Surrogate-model predictions

{"compound": "film of bcc Mo(100) on orthorhombic BaGeO3(001)", "method": "surrogate r2SCAN+rVV10", "remark": "this method failed a lab check: work of separation", "ideal work of separation (W_sep) [J/m²]": 1.18}
{"compound": "film of η′-Cu6Sn5(001) on cubic HoTl(110)", "method": "surrogate r2SCAN+rVV10", "ideal work of separation (W_sep) [J/m²]": 2.25}
{"compound": "film of tetragonal CrO2(110) on tetragonal ZrO2(100)", "method": "surrogate r2SCAN+rVV10", "remark": "this method failed a lab check: work of separation", "ideal work of separation (W_sep) [J/m²]": 1.38}
{"compound": "film of tetragonal MgF2(100) on rhombohedral LiTaO3(11-20)", "method": "surrogate r2SCAN+rVV10", "ideal work of separation (W_sep) [J/m²]": 2.08}
{"compound": "film of orthorhombic SrCaSn(100) on trigonal CaZn2P2(0001)", "method": "surrogate r2SCAN+rVV10", "ideal work of separation (W_sep) [J/m²]": 1.07}
{"compound": "Fm-3m LaH2(111) on P6/mmm TiB2(0001)", "method": "surrogate r2SCAN+rVV10", "ideal work of separation (W_sep) [J/m²]": 3.27}
{"compound": "film of tetragonal TiAl(101) on rhombohedral MgB9N(0001)", "method": "surrogate r2SCAN+rVV10", "remark": "this method failed a lab check: work of separation", "ideal work of separation (W_sep) [J/m²]": 4.23}
{"compound": "film of orthorhombic Ag3Sn(001) on hexagonal Co(10-10)", "method": "surrogate r2SCAN+rVV10", "ideal work of separation (W_sep) [J/m²]": 2.57}
{"compound": "film of cubic V3Sn(100) on orthorhombic MoP2(010)", "method": "surrogate r2SCAN+rVV10", "ideal work of separation (W_sep) [J/m²]": 3.04}
{"compound": "film of CsCl-type NdHg(100) on cubic HoTl(100)", "method": "surrogate r2SCAN+rVV10", "ideal work of separation (W_sep) [J/m²]": 3.05}
{"compound": "film of tetragonal CoSn2(110) on bcc Li(110)", "method": "surrogate r2SCAN+rVV10", "ideal work of separation (W_sep) [J/m²]": 1.89}
{"compound": "film of A15 Cr3Si(100) on trigonal PtS2(0001)", "method": "surrogate r2SCAN+rVV10", "remark": "this method failed a lab check: work of separation", "ideal work of separation (W_sep) [J/m²]": 2.37}
{"compound": "film of WC-type MoP(10-10) on SiC(100) (F-43m)", "method": "surrogate r2SCAN+rVV10", "remark": "this method failed a lab check: work of separation", "ideal work of separation (W_sep) [J/m²]": 3.31}
{"compound": "film of hexagonal V2AlC(0001) on cubic Mo3Ge(110)", "method": "surrogate r2SCAN+rVV10", "ideal work of separation (W_sep) [J/m²]": 4.99}
{"compound": "film of FeB-type ZrGe(001) on orthorhombic Pd7Se4(010)", "method": "surrogate r2SCAN+rVV10", "ideal work of separation (W_sep) [J/m²]": 2.73}
{"compound": "film of cubic YbHg(100) on monoclinic SrSiO3(11-1)", "method": "surrogate r2SCAN+rVV10", "remark": "this method failed a lab check: work of separation", "ideal work of separation (W_sep) [J/m²]": 1.03}
{"compound": "film of orthorhombic Ca2Si(100) on orthorhombic Si2N2O(010)", "method": "surrogate r2SCAN+rVV10", "ideal work of separation (W_sep) [J/m²]": 2.57}
{"compound": "film of marcasite-type NiSb2(010) on cubic NaCl(100)", "method": "surrogate r2SCAN+rVV10", "remark": "this method failed a lab check: work of separation", "ideal work of separation (W_sep) [J/m²]": 0.21}
{"compound": "film of delafossite PtCoO2(0001) on monoclinic PbTi3O7(001)", "method": "surrogate r2SCAN+rVV10", "remark": "this method failed a lab check: work of separation", "ideal work of separation (W_sep) [J/m²]": 2.56}
{"compound": "Os(0001) deposited on Pb-ended tetragonal perovskite-type PbTiO3(100)", "method": "surrogate r2SCAN+rVV10", "remark": "this method failed a lab check: a work of adhesion's change between two substrates", "separation work [J/m²]": 1.07}
{"compound": "film of cubic Cs2SnCl6(111) on tetragonal ZrO2(101)", "method": "surrogate r2SCAN+rVV10", "ideal work of separation (W_sep) [J/m²]": 0.39}
{"compound": "film of orthorhombic PtGe(101) on cubic CuCl(110)", "method": "surrogate r2SCAN+rVV10", "remark": "this method failed a lab check: work of separation", "ideal work of separation (W_sep) [J/m²]": 0.96}
{"compound": "film of tetragonal NbPd3(112) on tetragonal CuInSe2(101)", "method": "surrogate r2SCAN+rVV10", "remark": "this method failed a lab check: work of separation", "ideal work of separation (W_sep) [J/m²]": 1.87}
{"compound": "film of tetragonal FePt(101) on hexagonal Ru(10-11)", "method": "surrogate r2SCAN+rVV10", "ideal work of separation (W_sep) [J/m²]": 4.71}